Values estimated by a neural network for real and hypothetical materials (not first-principles results)

Calculations on Ga<sub>6</sub>Ni<sub>6</sub>Ag<sub>4</sub>Sn<sub>5</sub>Au<sub>9</sub> (I-4m2) with ML-r2SCAN meta-GGA yield a heat of formation of -0.14 eV atom⁻¹.

With ML-r2SCAN+U, we obtain for KCoS<sub>2</sub> (I4<sub>1</sub>/a) a heat of formation of -0.80 eV atom⁻¹.

Calculations on Sr<sub>9</sub>Mg<sub>2</sub>Zn<sub>8</sub>O<sub>19</sub> (C2/m) with ML-r2SCAN meta-GGA yield a heat of formation of -2.38 eV atom⁻¹.

Calculations on Ca<sub>3</sub>BeON<sub>2</sub> (P4/mmm) with ML-r2SCAN meta-GGA yield a heat of formation of -1.73 eV atom⁻¹.

With ML-HSE06+D3, we obtain for GaSi3Sb (Cc) a heat of formation of 0.02 eV atom⁻¹.

With ML-r2SCAN+U, we obtain for MgZnF<sub>4</sub> (C2/c) a heat of formation of -3.20 eV atom⁻¹.

Calculations on Ba<sub>2</sub>Au<sub>4</sub>Mg<sub>3</sub>Sn (P-1) with ML-r2SCAN meta-GGA yield a heat of formation of -0.65 eV atom⁻¹.

With ML-r2SCAN meta-GGA, we obtain for BIn<sub>2</sub>N<sub>3</sub> (Pnma) a heat of formation of -0.30 eV atom⁻¹.

Calculations on ZnScGaO4 (P4322) with ML-r2SCAN+rVV10 yield a heat of formation of -2.64 eV atom⁻¹.

With ML-r2SCAN meta-GGA, we obtain for Ta<sub>6</sub>V<sub>3</sub>Bi<sub>2</sub>P<sub>9</sub>O<sub>48</sub> (P2<sub>1</sub>) a heat of formation of -2.58 eV atom⁻¹.

Calculations on CaCo<sub>2</sub>Si (Cmcm) with ML-r2SCAN meta-GGA yield a heat of formation of -0.27 eV atom⁻¹.

With ML-r2SCAN meta-GGA, we obtain for WMoC<sub>2</sub> (Imm2) a heat of formation of -0.15 eV atom⁻¹.